Surrogate-model predictions

| formula | method | remark | W$_{sep}$ [J/m^2] |
|---|---|---|---|
| cubic ScAl$_3$(100) on a body-centered tetragonal In(101) substrate | surrogate r2SCAN+rVV10 | - | 1.48 |
| C40 TaGe$_2$(0001) on an antifluorite Mg$_2$Si(110) substrate | surrogate r2SCAN+rVV10 | this method failed a lab check: work of separation | 1.86 |
| F-43m GaAs(110) on Fm-3m HgF2(110) | surrogate r2SCAN+rVV10 | - | 1.95 |
| cubic GaSb(110) on a rhombohedral TlBiS$_2$(10$\bar{1}$4) substrate | surrogate r2SCAN+rVV10 | - | 0.55 |
| rhombohedral RbDyO$_2$(0001) on a tetragonal GeO$_2$(100) substrate | surrogate r2SCAN+rVV10 | - | 0.5 |
| cubic ZrRu(111) on an orthorhombic ZrTe$_5$(010) substrate | surrogate r2SCAN+rVV10 | - | 2.51 |
| hexagonal Ti(0001) on a tetragonal Sr$_3$Ti$_2$O$_7$(001) substrate | surrogate r2SCAN+rVV10 | this method failed a lab check: work of separation | 1.89 |
| P21212 Pd7Se4(110) on P6/mmm YSi2(10-11) | surrogate r2SCAN+rVV10 | - | 2.46 |
| orthorhombic NiSi(011) on a hexagonal TaB$_2$(0001) substrate | surrogate r2SCAN+rVV10 | - | 4.65 |
| hexagonal Ti(0001) on an orthorhombic BaPd(111) substrate | surrogate r2SCAN+rVV10 | - | 2.51 |
| tetragonal ZnF$_2$(110) on a rhombohedral RbIO$_3$(11$\bar{2}$0) substrate | surrogate r2SCAN+rVV10 | - | 0.59 |
| Fm-3m LiF(100) on I4/mmm Sr2ZnN2(001) | surrogate r2SCAN+rVV10 | - | 0.56 |
| P6/mmm BaAg5(0001) on Pm-3m SrMg(111) | surrogate r2SCAN+rVV10 | - | 1.87 |
| bcc K(111) on a L10 NbIr(100) substrate | surrogate r2SCAN+rVV10 | - | 1.43 |
| cubic ScAl$_3$(111) on an orthorhombic YGe(010) substrate | surrogate r2SCAN+rVV10 | - | 2.17 |
| cubic Cu$_3$Au(111) on a cubic CdTe(111)A substrate | surrogate r2SCAN+rVV10 | this method failed a lab check: work of separation | 1.05 |
| 1T'-MoTe$_2$(001) on a tetragonal BaS$_3$(100) substrate | surrogate r2SCAN+rVV10 | this method failed a lab check: work of separation | 0.29 |
| TaN(10$\bar{1}$0) (P$\bar{6}$2m) on a hexagonal InN(10$\bar{1}$0) substrate | surrogate r2SCAN+rVV10 | this method failed a lab check: work of separation | 2.89 |
| hexagonal WN(10$\bar{1}$2) on a cubic LaMg$_2$(100) substrate | surrogate r2SCAN+rVV10 | - | 3.21 |
| rhombohedral Pt$_2$Te$_3$(0001) on a rock-salt ErAs(100) substrate | surrogate r2SCAN+rVV10 | - | 0.55 |
| Pm-3m TiRu(110) on Pnnm NiSb2(010) | surrogate r2SCAN+rVV10 | - | 2.6 |
| Pm-3m SrMg(100) on Fm-3m NaI(100) | surrogate r2SCAN+rVV10 | this method failed a lab check: work of separation | 0.28 |
| Pnma CoB(110) on Fm-3m NbC(100) | surrogate r2SCAN+rVV10 | - | 2.93 |
| hexagonal Hf$_2$S(0001) on a tetragonal TiH$_2$(101) substrate | surrogate r2SCAN+rVV10 | - | 2.76 |